# Predictions of a model fitted to DFT for materials that may not exist

When TlCaVO<sub>5</sub> [#15] is calculated with ML-r2SCAN + spin-orbit coupling, the r2SCAN gap with the coupling is 2.17 eV. We ran ML-r2SCAN + spin-orbit coupling on Cs2NaTlO3 [P-1] and found that its r2SCAN gap with the coupling is 2.06 eV. When Sr<sub>3</sub>ZnGeN<sub>4</sub> [#52] is calculated with ML-r2SCAN + spin-orbit coupling, the r2SCAN gap with the coupling is 1.82 eV. We ran ML-r2SCAN + spin-orbit coupling on Rb<sub>3</sub>YSb<sub>2</sub>O<sub>6</sub> [#164] and found that its r2SCAN gap with the coupling is 3.26 eV. When MgSeO<sub>3</sub> [#14] is calculated with ML-r2SCAN + spin-orbit coupling, the r2SCAN gap with the coupling is 4.95 eV. When K<sub>3</sub>SnCrCl<sub>8</sub> [#31] is calculated with ML-r2SCAN + spin-orbit coupling, the r2SCAN gap with the coupling is 1.85 eV. We ran ML-r2SCAN + spin-orbit coupling on TcH<sub>6</sub>N<sub>16</sub>O<sub>4</sub>F<sub>10</sub> [#15] and found that its r2SCAN gap with the coupling is 1.74 eV. When Li3AlAs2 [Ibam] is calculated with ML-r2SCAN + spin-orbit coupling, the r2SCAN gap with the coupling is 1.40 eV.